Surrogate-model predictions

{"formula": "hexagonal La (0001) on top of α-W (111)", "xc": "ML-estimated r²SCAN+rVV10", "work of separation per unit area [J/m²]": 3.37}
{"formula": "monoclinic MoO2 (10-1) on top of ScRh3 (110)", "xc": "ML-estimated r²SCAN+rVV10", "work of separation per unit area [J/m²]": 2.32}
{"formula": "MgB-terminated aluminium diboride-type MgB2 (10−14) covered by Pt (001)", "xc": "ML-estimated r²SCAN+rVV10", "remark": "this method has passed no lab check, and failed one on pairs that react", "interface separation energy [J/m²]": 4.19}
{"formula": "Nb5Te4 (110) on top of Mo2GaC (10-10)", "xc": "ML-estimated r²SCAN+rVV10", "work of separation per unit area [J/m²]": 0.96}
{"formula": "P63/mcm Ti5Si3(10-10) on Fd-3m Bi2Ru2O7(110)", "xc": "ML-estimated r²SCAN+rVV10", "work of separation per unit area [J/m²]": 5.3}
{"formula": "SrCaGe (001) on top of SrSi6N8 (010)", "xc": "ML-estimated r²SCAN+rVV10", "work of separation per unit area [J/m²]": 1.63}
{"formula": "cubic TaN (100) on top of YPO4 (110)", "xc": "ML-estimated r²SCAN+rVV10", "remark": "this method failed a lab check: work of separation", "work of separation per unit area [J/m²]": 1.06}
{"formula": "LuIr2 (110) on top of RhSi (110)", "xc": "ML-estimated r²SCAN+rVV10", "work of separation per unit area [J/m²]": 4.23}
{"formula": "MoP (10-11) on top of RbCl (100)", "xc": "ML-estimated r²SCAN+rVV10", "remark": "this method failed a lab check: work of separation", "work of separation per unit area [J/m²]": 0.46}
{"formula": "Pd7Se2 (001) on top of Bi (0001)", "xc": "ML-estimated r²SCAN+rVV10", "work of separation per unit area [J/m²]": 1.28}
{"formula": "Mo5Si3 (101) on top of RuB2 (001)", "xc": "ML-estimated r²SCAN+rVV10", "work of separation per unit area [J/m²]": 4.37}
{"formula": "Pnnm Zr2Se(010) on P-3m1 HfS2(0001)", "xc": "ML-estimated r²SCAN+rVV10", "remark": "this method failed a lab check: work of separation", "work of separation per unit area [J/m²]": 1.59}
{"formula": "Fm-3m BaF2(111) on F-43m GaP(111)A", "xc": "ML-estimated r²SCAN+rVV10", "work of separation per unit area [J/m²]": 0.63}
{"formula": "P213 CoSi(100) on F-43m CdSe(110)", "xc": "ML-estimated r²SCAN+rVV10", "remark": "this method failed a lab check: work of separation", "work of separation per unit area [J/m²]": 0.99}
{"formula": "Fm-3m MgSe(100) on Fm-3m SrSe(100)", "xc": "ML-estimated r²SCAN+rVV10", "work of separation per unit area [J/m²]": 0.39}
{"formula": "TaB2 (10-11) on top of LiPd (0001)", "xc": "ML-estimated r²SCAN+rVV10", "work of separation per unit area [J/m²]": 2.84}